# Learned estimates of DFT results for materials that may not exist

When Mo4 Ta1 Zr1 (No. 65) is calculated with ML-r2SCAN, the universal anisotropy index A^U is 0.28.
When Bi1 Rb1 Se2 (No. 166) is calculated with ML-r2SCAN+rVV10 shifted to the HSE06 gap, the refractive index along the c axis at 589 nm is 3.0.
When Cu1 In1 O4 Sr2 (No. 14) (at T = 300 K) is calculated with ML-r2SCAN, the phonon thermal conductivity for a grain size of 100 nm is 2.8 W m-1 K-1.
When Al3 Mg3 Rh1 Si2 (No. 189) is calculated with ML-r2SCAN, the ε″(633 nm) is 23.
We ran ML-r2SCAN on Cr2 Mg1 O8 Sr1 (No. 164) and found that its electron DOS mass mde is 9 m_0.
We ran ML-r2SCAN on P16 Rh1 Sc48 Zn7 (No. 189) and found that its universal anisotropy index A^U is 0.10.
When Bi2 Fe1 In1 (No. 15) is calculated with ML-r2SCAN+rVV10, the TD is 150 K.
When Cl8 Fe1 H2 Na2 (No. 2) is calculated with ML-HSE06, the estimated smallest direct gap is 1.6 eV.